Estimates, from a fitted model

ML-estimated thermal conductivity κ [W/(m K)]
CaMg0.99SiFe0.01O4 | 3.3
K2CuPb2O6 | 2.0
P6_3mc ZnO0.39S0.61 | 7.2
Mg3GeO | 2.9
I4_1/a LiY0.2Lu0.8F4 | 4.0
Gd3CuCoS7 | 1.3
Li2BiLuF8 | 1.3
Ba0.66Eu0.34LiCl3 | 0.8